Estimated by a model fitted to DFT

| formula | method | work of separation [J m⁻²] |
|---|---|---|
| I-42d AgAlSe2(101) with a Pmn21 Ag3PSe4(010) overlayer | surrogate r2SCAN+rVV10 | 0.37 |
| P6/mmm YSi2(10-11) with a Pm-3m LaCd(110) overlayer | surrogate r2SCAN+rVV10 | 2.05 |